Surrogate-model predictions

[ML-predicted r2SCAN] fcc Pt, vacancy-mediated Cd diffusion on the Pt sublattice: migration barrier = 1.52 eV
[ML-predicted r2SCAN] rhombohedral LiO3Ta, diffusion of interstitial Ni, triply positive: migration barrier = 1.86 eV
[ML-estimated HSE06] fluorite-type CaF2, diffusion of interstitial Ge, net charge 0: migration barrier = 0.74 eV
[ML-estimated r2SCAN] fluorite-type CoSi2, vacancy-mediated Ag diffusion on the Si sublattice: migration barrier = 1.88 eV
[surrogate HSE06] 4H-CSi, diffusion of interstitial Sr, doubly positive: migration barrier = 2.34 eV
[ML-r2SCAN] tetragonal OSn, diffusion of interstitial Co, singly positive: migration barrier = 0.74 eV
[ML-predicted r2SCAN] bixbyite O3Y2, vacancy-mediated Se diffusion on the O sublattice, doubly positive: migration barrier = 2.11 eV
[estimated r2SCAN] wurtzite OZn, diffusion of interstitial Ge, net charge 0: migration barrier = 0.96 eV
[ML-estimated HSE06] rutile O2Sn, vacancy-mediated C diffusion on the Sn sublattice, net charge -4: migration barrier = 2.38 eV
[estimated HSE06] θ-Al2O3, diffusion of interstitial Sn, doubly positive: migration barrier = 1.22 eV
[ML-predicted HSE06] rutile GeO2, diffusion of interstitial B, singly positive: migration barrier = 1.53 eV
[ML-estimated r2SCAN] GaSb (space group F-43m), Si migration by the vacancy mechanism, zinc-blende, on Ga's site, paired with a vacancy of Ga, charge -2: migration barrier = 1.86 eV
[surrogate HSE06] bixbyite In2O3, vacancy-mediated P diffusion on the O sublattice, singly negative: migration barrier = 2.92 eV
[ML-predicted HSE06] rutile O2Ti, vacancy-mediated P diffusion on the O sublattice, singly positive: migration barrier = 1.7 eV
[ML-predicted r2SCAN] bulk 2H-S2W, diffusion of interstitial Ge, doubly negative: migration barrier = 1.07 eV
[surrogate r2SCAN] zinc-blende BN, vacancy-mediated Sr diffusion on the B sublattice, net charge -4: migration barrier = 3.55 eV